compound & symmetry & system & method & remark & result \\
\hline
Ca2AuSb & Fm-3m & N on Sb's site & ML-HSE06 & further charges may be stable & trap level Et − Ev (0/−1) 0.21 eV \\
Lu2O2Te & P212121, orthorhombic & - & ML-r2SCAN & without LO-TO splitting & highest optical phonon frequency at Γ 581 cm-1 \\
YFeGe3 & Pm-3m, cubic & - & ML-r2SCAN & - & formation energy per atom -0.27 eV/atom \\
Ca3Ru2O7 & Cmc21 & (100) surface, from the bulk band edges & ML-r2SCAN & - & ionization potential (IP) 2.99 eV \\
β-AlGaO3/β-AlGa0.5In0.5O3 interface (substrate: β-Al0.75Ga1.25O3(010)) & - & - & an ML model of a dielectric-dependent hybrid + spin-orbit coupling & this method failed a lab check & valence band offset Ev(first layer) − Ev(second layer) -0.02 eV \\
ZrTi2Rh & Cmcm, orthorhombic & (131) surface plane & ML-r2SCAN & - & energy of fluorine adsorption with the regularized-restored SCAN (r²SCAN) functional -3.02 eV \\
FeNi7 & Fm-3m, cubic & (111) surface plane & ML-r2SCAN & - & work function 4.98 eV \\
YTl4S3 & I4/mmm, tetragonal & (112) surface plane & ML-RPBE & - & γ_surf 0.06 J m-2 \\
Sr3In27Pt10 & Fm-3m, cubic & - & ML-r2SCAN & - & Drude plasma frequency 3.28 eV \\
Ca2MgTeO6 & C2/m, monoclinic & - & ML-r2SCAN & - & hole effective mass mp* 2.20 m₀ \\
glassy titanium zirconium silicon niobium oxide (Zr/(Ti+Zr+Si+Nb) = 0.29, Si/(Ti+Zr+Si+Nb) = 0.16, Nb/(Ti+Zr+Si+Nb) = 0.12) & - & - & ML-r2SCAN with HSE06's shift & a learned potential made the glass; this method failed a lab check & estimated Tauc gap 4.26 eV \\
F-43m ScPtSb(110) on P42/mnm FeGa3(001) & - & - & ML-r2SCAN+rVV10 & this method failed a lab check & work of separation 2.26 J m-2 \\
Sr3AlWN5 & C2/c, monoclinic & - & ML-r2SCAN & - & CBM effective mass 1.29 m₀ \\
Zn2BeS3 & Cc, monoclinic & sulfur hopping between interstitial positions, path: the easiest & ML-r2SCAN+rVV10 on a learned potential's paths & - & activation barrier for hopping 0.37 eV \\
Mg2Ge3O8 & R-3m, rhombohedral & - & ML-r2SCAN+U & - & estimated bandgap 4.14 eV \\
Rh(100)/monolayer GeSe & - & - & ML-r2SCAN+rVV10 & - & ideal work of separation (unrelaxed) 3.73 J m-2 \\
Sr3Al2TiO8 & P-3m1, trigonal & - & ML-r2SCAN & - & bulk modulus B 131 GPa \\
CuZn(110)/Ca-terminated orthorhombic perovskite-structured CaTiO3(010) interface & - & - & ML-r2SCAN+rVV10 & this method failed a lab check & work of separation 0.89 J m-2 \\
Ag2Nb4O11 & R3c, rhombohedral & at 300 K & ML-r2SCAN & - & lattice thermal conductivity κl in the absence of isotopic disorder 1.40 W/(m·K) \\
Cd(10-10)/monolayer MoSSe (S side down) & - & - & ML-r2SCAN+rVV10 & - & ideal work of separation (unrelaxed) 0.47 J m-2 \\
Pr4Sc8Tl4Ir7Pt3 & Pmm2 & - & ML-r2SCAN & 4f levels left out & estimated bandgap 0.00 eV \\
WMg2ZnGa & I4mm, tetragonal & - & ML-r2SCAN & - & shear modulus of elasticity 56 GPa \\
Ti & P63/mmc, hexagonal & dilute Sb solute & ML-r2SCAN & - & ΔH_sol (elemental solute reference) -1.33 eV \\
YbNi2Ge2 & I4/mmm, tetragonal & - & ML-r2SCAN & - & Drude plasma frequency 4.37 eV \\